amorphous As19Ga9Te72 / ML-r²SCAN+D3 (remark: a learned potential made the glass) / ΔE_form: 0.0 eV atom⁻¹
melt-quenched amorphous Ge₃₇Si₁₃Te₅₀ / ML-r²SCAN+D3 (remark: a learned potential made the glass) / ΔE_form: 0.1 eV atom⁻¹
melt-quenched amorphous Si₀.₄₆Mg₀.₃₇Ta₀.₁₁Ti₀.₀₆O₁.₆₈₅ / ML-r2SCAN (remark: a learned potential made the glass) / ΔE_form: -2.9 eV atom⁻¹
melt-quenched amorphous Si₀.₇₈La₀.₁₇Mg₀.₀₅O₁.₈₆₅ / ML-r2SCAN (remark: a learned potential made the glass) / ΔE_form: -3.1 eV atom⁻¹
amorphous Se91La9 oxynitride with 30% N / ML-r2SCAN (remark: a learned potential made the glass) / ΔE_form: -1.3 eV atom⁻¹
amorphous As44Al33Y13Sr10 oxide / ML-r2SCAN (remark: a learned potential made the glass) / ΔE_form: -2.7 eV atom⁻¹
amorphous Mg55La36Ta5Si4 oxide / ML-r2SCAN (remark: a learned potential made the glass) / ΔE_form: -3.1 eV atom⁻¹
melt-quenched amorphous Ge₂₂Se₉Te₆₉ / ML-r²SCAN+D3 (remark: a learned potential made the glass) / ΔE_form: 0.1 eV atom⁻¹